# Approximate values from a learned model for possibly hypothetical materials (not first-principles results)

Formula  Symmetry  Method  E_surf [J m⁻²]
MgSi (111)  Pnma  ML-r²SCAN  0.7
RbPt3Al5Ga (001)  Pmmn  ML-r2SCAN+rVV10  0.2
In3SbSe3 (10-5)  Pm  ML-r2SCAN+rVV10  0.5
CaPdHf3 (211)  Pm-3n  ML-r²SCAN  1.4